cubic Ru3Ga in Pm-3n, no. 223 / ML-DFT (r2SCAN) (remark: without LO-TO splitting) / highest Γ-point phonon frequency: 235 1/cm
monoclinic Li2In3Ag4Au3S12 in C2/m, no. 12, chromium-for-gold substitution / ML-r²SCAN with HSE06 band edges (remark: further charges may be stable) / (0/-1) acceptor level above the valence band: 0.89 eV
Sn4SeS3 in Pmn21 / ML-r²SCAN and r²SCAN+rVV10 / static k value: 41.8
rhombohedral Nb3AsP6O24 in R3, no. 146 / ML-DFT (r2SCAN) / static k value: 16.4
rhombohedral Bi2MgZrO6 in R3, no. 146, evaluated at temperature T = 300 K / ML-DFT (r2SCAN) / lattice thermal conductivity κl in the absence of isotopic disorder: 2.33 W/m·K
tetragonal MgGeS2 in I-42d, no. 122 / ML-hybrid DFT (HSE06) / predicted band gap Eg: 2.10 eV
Sr4Sb2O in I4/mmm, Sr migration by the interstitial mechanism, charge: 2, path: the easiest / ML-HSE06 on a learned potential's paths / diffusion energy barrier: 0.73 eV
tetragonal Ba24Mn7GaO40 in I-4m2, no. 119 / ML-r²SCAN+U / ΔHf: -2.66 eV/atom